Machine-learning estimates for real and hypothetical materials (not first-principles results)

When HfNi2Ga on InAlAs2(001) is calculated with ML-r2SCAN, the interface energy is 0.55 J/m².

We ran ML-r2SCAN+rVV10 with HSE06 band edges on Fm-3m Co2MnSi (110) on Pmc21 AlGaN2 (100) [wurtzite (11-20)], coincidence cell 3 (remark: this method failed a lab check) and found that its electron barrier is 1.95 eV.

We ran ML-r2SCAN on the (112) surface of Y2Ni3RhSi4 (space group P-4m2) and found that its work function is 4.16 eV.

When ZrPS4Cl (space group P-1, no. 2) is calculated with ML-HSE06, the predicted band gap is 2.71 eV.

We ran ML-r2SCAN on the (11-20) surface of Hf2Al (space group P63/mmc) and found that its work function is 4.31 eV.

We ran ML-r2SCAN on Zr–Cu–B glass (69 at.% Zr, 14 at.% Cu and 17 at.% B) (remark: a learned potential made the glass) and found that its density is 6.54 g/cm³.

We ran ML-r2SCAN on ZnRuTiSi (space group F-43m, no. 216) and found that its bulk modulus is 188 GPa.

When Pnma Nb2C (100) on P63/mmc BN (0001) is calculated with ML-r2SCAN+rVV10 with HSE06 band edges (remark: this method failed a lab check), the electron barrier is 1.58 eV.

When the (105) surface of Sn5AsTe4 (space group I4/mmm) is calculated with ML-r2SCAN+rVV10, the surface energy is 0.37 J/m².

We ran ML-r2SCAN+rVV10 with HSE06 band edges on C2/m TaSb2(20-1) on Fm-3m Na2Se(110), fit 2 (remark: this method failed a lab check) and found that its electron barrier is 1.09 eV.

We ran ML-r2SCAN and r2SCAN+rVV10 on Ag6Sb2Te4SeS3 (space group P21/m, no. 11) and found that its static dielectric constant is 16.8.

We ran ML-r2SCAN+rVV10 with HSE06 band edges on a Re substitutional on W (Re_W) in tungsten(IV) sulfide (WS2) (space group R3m, no. 160) (in the growth that favours it most) (remark: further charges may be stable) and found that its formation energy with Fermi level in mid gap is 0.78 eV.

We ran ML-r2SCAN+U on V2Mn7Si3O18 (space group I41/amd, no. 141) and found that its formation energy is -2.51 eV per atom.

We ran ML-r2SCAN+U on SnFe2ScO7 (space group Cm, no. 8) and found that its bulk modulus is 170 GPa.

We ran ML-r2SCAN on Ba5Zr2N6 (space group C2/c) and found that its electronic permittivity is 6.09.

We ran ML-r2SCAN+rVV10 on amorphous Si36Al33Nb24Ti7 oxide (remark: a learned potential made the glass) and found that its formation energy is -3.00 eV/atom.

When BiTl3Na2 (space group C2/m, no. 12) is calculated with ML-r2SCAN+rVV10, the formation energy is -0.18 eV per atom.

We ran ML-r2SCAN on W2Pb3Ru2Tl2Mg2O14 (space group P-1, no. 2) and found that its hole mass is 4.1 m_e.

When HgCa2Se3 (space group P-3m1, no. 164) is calculated with ML-r2SCAN, the electronic permittivity by r2SCAN is 7.12.

We ran ML-r2SCAN+rVV10 with HSE06 band edges on the H interstitial (H_i) in CuAsO4 (space group C2/m, no. 12) (remark: further charges may be stable) and found that its transition level above valence band (+1/0) is 1.45 eV.

When β-Al1.5In0.25Ga0.25O3/β-AlIn0.25Ga0.75O3 grown on β-Ga2O3(−201) is calculated with an ML model of a dielectric-dependent hybrid+SOC (remark: this method failed a lab check), the hole barrier from the first layer into the second is -0.14 eV.

When Zn3Al12NpP13S7 (space group P-1, no. 2) is calculated with ML-r2SCAN (remark: without LO-TO splitting), the highest zone-center phonon is 497 cm⁻¹.

We ran ML-r2SCAN on NaBaAgSiO4 (space group I-4) and found that its bulk modulus is 83 GPa.

When the (131) face of Ga4Na3KS6 (space group C2/m, no. 12) is calculated with ML-r2SCAN+rVV10, the ionization energy is 4.73 eV.